Machine-learning estimates, not calculations

Compound	Theory	Work of separation [J/m²]
Ti₂AlC(0001) [P6₃/mmc] on NbB(001) [Cmcm]	estimated r2SCAN+rVV10	4.12